# Output of a DFT surrogate for materials that may not exist

We ran ML-r2SCAN meta-GGA on SrPdF6 (R-3, rhombohedral) and found that its ε∞ (r2SCAN) is 2.60.
When BiHfTaO6 (Pna21, orthorhombic) is calculated with ML-HSE06 hybrid DFT, the electronic contribution to the dielectric constant is 4.99.
We ran ML-r2SCAN meta-GGA on Na2BaGeBr6 (R3, rhombohedral) and found that its electronic contribution to the dielectric constant is 3.40.
When Pb4MgSeS4 (I4/m, tetragonal) is calculated with ML-r2SCAN meta-GGA, the electronic contribution to the dielectric constant is 11.4.
When NaSbO2 (Amm2, orthorhombic) is calculated with ML-r2SCAN meta-GGA, the electronic contribution to the dielectric constant is 4.10.
We ran ML-r2SCAN+U and HSE06 on PbFeF5 (C2/c, monoclinic) and found that its electronic contribution to the dielectric constant is 2.80.
We ran ML-r2SCAN meta-GGA on LiMgAlH6 (R3, rhombohedral) and found that its ε∞ (r2SCAN) is 3.70.
When CuBe2GaTe4 (Pmn21, orthorhombic) is calculated with ML-r2SCAN and r2SCAN+rVV10, the electronic contribution to the dielectric constant is 8.7.
We ran ML-r2SCAN meta-GGA on Au3BO6 (Pnma, orthorhombic) and found that its ε∞ (r2SCAN) is 6.27.
When Rb2HfO3 (C2/m, monoclinic) is calculated with ML-r2SCAN meta-GGA, the ε∞ (r2SCAN) is 3.31.
We ran ML-r2SCAN meta-GGA on Sr2LaInRe2O12 (C2/c, monoclinic) and found that its electronic contribution to the dielectric constant is 4.22.
We ran ML-HSE06 hybrid DFT on Ba3PO4N (P21/c, monoclinic) and found that its electronic contribution to the dielectric constant is 3.51.
When Na2Li2Zn3S5 (I-4, tetragonal) is calculated with ML-r2SCAN meta-GGA, the ε∞ (r2SCAN) is 4.35.
When Na5AlO4 (Pbca, orthorhombic) is calculated with ML-r2SCAN meta-GGA, the electronic contribution to the dielectric constant is 2.55.
When Sm2OSeF2 (P63/m) is calculated with ML-HSE06 hybrid DFT, the electronic contribution to the dielectric constant is 4.31.
We ran ML-r2SCAN and r2SCAN+rVV10 on CsHSe (Cmcm, orthorhombic) and found that its electronic contribution to the dielectric constant is 3.14.
When La3InO6 (Ia-3) is calculated with ML-r2SCAN0, the electronic contribution to the dielectric constant is 3.69.
We ran ML-HSE06 hybrid DFT on Sr2NiWO6 (P21/c) and found that its electronic contribution to the dielectric constant is 4.27.
When Cr3O8 (C2/m, monoclinic) is calculated with ML-r2SCAN+U and HSE06, the electronic contribution to the dielectric constant is 4.59.
We ran ML-r2SCAN and r2SCAN+rVV10 on RbKMoSe4 (P21/m, monoclinic) and found that its electronic contribution to the dielectric constant is 5.26.
We ran ML-r2SCAN meta-GGA on Er2HfGaAs2F5 (P213) and found that its electronic contribution to the dielectric constant is 7.37.
When PbCsF5 (C2/c) is calculated with ML-r2SCAN+U and HSE06, the electronic contribution to the dielectric constant is 2.16.
When C18H22CuN4O6 (P-1) is calculated with ML-r2SCAN meta-GGA, the ε∞ (r2SCAN) is 2.89.
We ran ML-HSE06 hybrid DFT on K2Na3P3O10 (Iba2, orthorhombic) and found that its electronic contribution to the dielectric constant is 2.20.
We ran ML-r2SCAN meta-GGA on Fe13O15 (P-1, triclinic) and found that its electronic contribution to the dielectric constant is 6.92.
When CoGaSeO6 (P42nm) is calculated with ML-r2SCAN+U, the electronic contribution to the dielectric constant is 5.66.
We ran ML-HSE06 hybrid DFT on CsHoO2 (P63/mmc, hexagonal) and found that its electronic contribution to the dielectric constant is 3.69.
When Rb2PdSn2 (Cmcm) is calculated with ML-r2SCAN meta-GGA, the electronic contribution to the dielectric constant is 10.3.
We ran ML-r2SCAN meta-GGA on Sr2Ga2Te5 (Cc, monoclinic) and found that its electronic contribution to the dielectric constant is 7.45.
We ran ML-r2SCANh on BeZn3Cd2Si2Ge4As12 (P-4, tetragonal) and found that its electronic contribution to the dielectric constant is 11.4.
When Mn2TiO6 (Pnnm, orthorhombic) is calculated with ML-HSE06 hybrid DFT, the electronic contribution to the dielectric constant is 7.55.
When CsCrF4 (C2/c, monoclinic) is calculated with ML-r2SCAN+U and HSE06, the electronic contribution to the dielectric constant is 2.32.